Surrogate-model predictions

We ran ML-estimated r2SCAN+rVV10 on I4/mcm Ir3Si(110) on P63/mmc Zn(10-10) and found that its work of separation is 4.06 J/m².
When the hexagonal V₂AlC(0001)/tetragonal MnIr(110) interface is calculated with ML-estimated r2SCAN+rVV10, the work of separation is 5.32 J/m².
We ran ML-estimated r2SCAN+rVV10 on the hexagonal ZrB₂(10-11)/W(110) (Im-3m) interface and found that its work of separation is 4.76 J/m².
When P-3m1 Hf2N2S(0001) on Fm-3m CaTe(100) is calculated with ML-estimated r2SCAN+rVV10, the work of separation is 0.55 J/m².
We ran ML-estimated r2SCAN+rVV10 on Pna21 ZnCl2(100) on Fm-3m MnS(100) and found that its work of separation is 0.61 J/m².
We ran ML-estimated r2SCAN+rVV10 on P-3m1 TiSe2(0001) on Fm-3m HoTe(100) and found that its work of separation is 0.98 J/m².
When Pm-3m HoMg(100) on Fm-3m CaF2(110) is calculated with ML-estimated r2SCAN+rVV10 (remark: this method failed a lab check: work of separation), the work of separation is 1.17 J/m².
We ran ML-estimated r2SCAN+rVV10 on BaF₂(110) covered by Tl(0001) (remark: this method failed a lab check: a work of adhesion's change between two substrates) and found that its work of separation is 0.33 J/m².
When the cubic CaO(100)/orthorhombic Bi₂GeO₅(100) interface is calculated with ML-estimated r2SCAN+rVV10, the work of separation is 1.16 J/m².
When the tetragonal Nb₃B₂(100)/orthorhombic Ti₂Se(110) interface is calculated with ML-estimated r2SCAN+rVV10, the work of separation is 4.32 J/m².
We ran ML-estimated r2SCAN+rVV10 on the cubic Cr₃Si(100)/tetragonal MoSi₂(001) interface and found that its work of separation is 4.29 J/m².
We ran ML-estimated r2SCAN+rVV10 on the tetragonal SrMoO₄(001)/cubic CaO(100) interface and found that its work of separation is 0.56 J/m².
When NiSi(011) covered by Cd(0001) is calculated with ML-estimated r2SCAN+rVV10 (remark: this method has passed no lab check, and failed one on pairs that react), the work of separation is 1.59 J/m².
When Ca-terminated CaTiO₃(010) covered by TiAl(101) is calculated with ML-estimated r2SCAN+rVV10 (remark: this method failed a lab check: a work of adhesion's change between two substrates), the work of separation is 1.11 J/m².
We ran ML-estimated r2SCAN+rVV10 on I4/mmm TiAl3(001) on Pa-3 CuS2(100) and found that its work of separation is 3.14 J/m².
We ran ML-estimated r2SCAN+rVV10 on the tetragonal Nb₄N₅(100)/tetragonal In(001) interface and found that its work of separation is 1.29 J/m².
We ran ML-estimated r2SCAN+rVV10 on the cubic Ta(110)/tetragonal BaHCl(001) interface (remark: this method failed a lab check: work of separation) and found that its work of separation is 0.64 J/m².
When the cubic Fe₃O₄(100)/hexagonal NiAs(10-10) interface is calculated with ML-estimated r2SCAN+rVV10, the work of separation is 1.34 J/m².
We ran ML-estimated r2SCAN+rVV10 on the cubic ScAl₃(111)/hexagonal Cd(10-10) interface and found that its work of separation is 1.65 J/m².
We ran ML-estimated r2SCAN+rVV10 on Ta-terminated tungsten carbide-type TaN(10−11) covered by AgMg(110) (remark: this method has passed no lab check, and failed one on pairs that react) and found that its work of separation is 2.77 J/m².
We ran ML-estimated r2SCAN+rVV10 on the hexagonal Zr(0001)/hexagonal Ti(10-10) interface and found that its work of separation is 3.87 J/m².
When the hexagonal YB₂(10-11)/orthorhombic ZnSiN₂(120) interface is calculated with ML-estimated r2SCAN+rVV10 (remark: this method failed a lab check: work of separation), the work of separation is 2.6 J/m².
When the orthorhombic WTe₂(001)/orthorhombic HfSi₂(010) interface is calculated with ML-estimated r2SCAN+rVV10, the work of separation is 1.33 J/m².
We ran ML-estimated r2SCAN+rVV10 on the hexagonal Be(10-10)/tetragonal Nb₅Se₄(100) interface and found that its work of separation is 0.97 J/m².
We ran ML-estimated r2SCAN+rVV10 on P63/mmc Ti(0001) on Fd-3m ZrW2(110) and found that its work of separation is 5.01 J/m².
When the hexagonal YGa₂(10-11)/cubic Xe(100) interface is calculated with ML-estimated r2SCAN+rVV10 (remark: this method failed a lab check: work of separation), the work of separation is 0.22 J/m².
We ran ML-estimated r2SCAN+rVV10 on the cubic YPd₃(111)/cubic AlAs(110) interface (remark: this method failed a lab check: work of separation) and found that its work of separation is 1.85 J/m².
When the orthorhombic LaAsTe(001)/hexagonal Si₃N₄(10-10) interface is calculated with ML-estimated r2SCAN+rVV10, the work of separation is 2.11 J/m².
We ran ML-estimated r2SCAN+rVV10 on Mo(110) on Sn-ended SrSnO3(010) (orthorhombic perovskite structure) (remark: this method failed a lab check: a work of adhesion's change between two substrates) and found that its work of separation is 3.01 J/m².
When the orthorhombic Sb₂S₃(100)/orthorhombic SiS₂(010) interface is calculated with ML-estimated r2SCAN+rVV10, the work of separation is 0.16 J/m².
We ran ML-estimated r2SCAN+rVV10 on the orthorhombic Ta₅B₆(010)/cubic ZnS(110) interface (remark: this method failed a lab check: work of separation) and found that its work of separation is 1.24 J/m².
We ran ML-estimated r2SCAN+rVV10 on the cubic TmIn₃(110)/tetragonal FePt(001) interface and found that its work of separation is 3 J/m².